Neither calculated nor measured, every value below is a machine-learned model's estimate of what the named method would find. Some random noise has been added.

The ML-HSE06 value of the association energy (energy released on pairing, with all species neutral) for a single F atom replacing Se and Si occupying one Se site side by side in bulk 2H-WSe2 is about 1.1 eV.
In the ML-r2SCAN+rVV10 description of Cu(001) on Mo2N(001) (anti-anatase structure) with Cl at 0.85 monolayer coverage between them (remark: this method has passed no lab check, and failed one on pairs that react), the separation energy per unit area (after relaxation, impurity kept on the side that minimizes the energy) is 2.2 J/m2.
For the neutral complex binding energy for the first-neighbour pair formed by interstitial Ta and an extra Zn atom between lattice sites in cubic BN, the ML-HSE06 value is 1.6 eV.
Going by ML-r2SCAN, the bulk-to-interface transfer energy (dopant energy at the best interface site minus that in the semiconductor) for a substitutional N atom at the amorphous Al2O3/Si3Ge(001) interface (remark: an idealized interface; a learned potential made the glass) should be about -2.3 eV.
We consider Rh(111) in contact with lithium niobate-type LiNbO3(11-20) across an interface containing B impurities at 4.9e14 cm⁻² (remark: this method failed a lab check: a work of adhesion's change between two substrates), for which the ML-r2SCAN+rVV10 work of separation (relaxed, with the impurity staying on whichever surface gives the lower energy) is 1.84 J/m2.
ML-HSE06 interstitial detachment energy (cost of moving the added interstitial far from the cluster, all species neutral) for germanium containing O at an interstitial site attached to the vacancy-dopant cluster C2V: 2.4 eV.
Turning to a single Na interstitial at the plane of contact between ScSb and Ge(001) (remark: an idealized interface), the ML-r2SCAN bulk-to-interface transfer energy (dopant energy at the best interface site minus that in the semiconductor) amounts to -1.65 eV.
The value we adopt for the ML-r2SCAN segregation energy (energy change on moving the dopant from inside the semiconductor to its most stable interface site) of the Na interstitial at the amorphous Y0.9Hf0.1O1.55/SiGe3(001) interface (remark: an idealized interface; a learned potential made the glass) is about -3.7 eV.
The binding energy (neutral pair relative to its separate neutral parts, positive if bound) for one N atom in place of a host Ge atom next to Ru occupying one Ge site in SiGe (F-43m), according to ML-HSE06, is 1.5 eV.
With the ML-r2SCAN functional, the segregation energy (final minus initial energy as the dopant leaves the semiconductor interior for the best interface site) for an interstitial Cu atom at the plane of contact between Cu (fcc) and Si(001) (remark: an idealized interface) works out to -1.3 eV.
